Estimated by a model fitted to DFT

Task: estimate the ML-r2SCAN+rVV10 result for the Cs(100) [Im-3m]/SrNb4O6(001) [P4/mmm] interface.
Answer: work of separation W_sep 0.7 J m-2

Q: What does ML-r2SCAN+rVV10 give for the ThSe(100) [Fm-3m]/BN(0001) [P63/mmc] interface (remark: this method failed a lab check: work of separation)?
A: The work of separation W_sep is 0.3 J m-2.

Q: What does ML-r2SCAN+rVV10 give for the Ti3AlC2(0001) [P63/mmc]/Al2O3(0001) [R-3c] interface (remark: this method failed a lab check: work of separation)?
A: The work of separation W_sep is 2.1 J m-2.

Task: estimate the ML-r2SCAN+rVV10 result for Fm-3m NiSi2(111) on Fm-3m K2SnCl6(110) (remark: this method failed a lab check: work of separation).
Answer: work of separation W_sep 0.3 J m-2

Task: estimate the ML-r2SCAN+rVV10 result for the Cu3Au(100) [Pm-3m]/ScAl3(100) [Pm-3m] interface.
Answer: work of separation W_sep 3.4 J m-2

Q: What does ML-r2SCAN+rVV10 give for the ScB12(110) [Fm-3m]/RuSi(110) [P213] interface (remark: this method failed a lab check: work of separation)?
A: The work of separation W_sep is 3.4 J m-2.

Q: What does ML-r2SCAN+rVV10 give for Pm-3n Nb3Au(110) on Ia-3 In2O3(110) (remark: this method failed a lab check: work of separation)?
A: The work of separation W_sep is 3.8 J m-2.

Q: What does ML-r2SCAN+rVV10 give for the ZrRu(110) [Pm-3m]/TlSbTe2(11-20) [R-3m] interface (remark: this method failed a lab check: work of separation)?
A: The work of separation W_sep is 2.1 J m-2.

Q: What does ML-r2SCAN+rVV10 give for the V3S(110) [I-42m]/ZnF2(100) [P42/mnm] interface (remark: this method failed a lab check: work of separation)?
A: The work of separation W_sep is 1.4 J m-2.

Task: estimate the ML-r2SCAN+rVV10 result for the CrB4(100) [Pnnm]/Nb3B2(111) [P4/mbm] interface.
Answer: work of separation W_sep 5.2 J m-2

Task: estimate the ML-r2SCAN+rVV10 result for the Ac(110) [Fm-3m]/SiO2(100) [P41212] interface (remark: this method failed a lab check: work of separation).
Answer: work of separation W_sep 2.9 J m-2

Task: estimate the ML-r2SCAN+rVV10 result for the KCl(110) [Fm-3m]/Xe(111) [Fm-3m] interface.
Answer: work of separation W_sep 0.1 J m-2

Q: What does ML-r2SCAN+rVV10 give for Fm-3m Au(110) on P63/mmc Sr(10-11)?
A: The work of separation W_sep is 2.8 J m-2.

Q: What does ML-r2SCAN+rVV10 give for I4/mcm Ta2Ni(110) on P63/mmc V2GaC(0001)?
A: The work of separation W_sep is 5.6 J m-2.

Q: What does ML-r2SCAN+rVV10 give for the TiAl3(101) [I4/mmm]/TmMg(100) [Pm-3m] interface?
A: The work of separation W_sep is 2.9 J m-2.

Q: What does ML-r2SCAN+rVV10 give for the Cu2O(110) [Pn-3m]/K2UO4(001) [I4/mmm] interface?
A: The work of separation W_sep is 1 J m-2.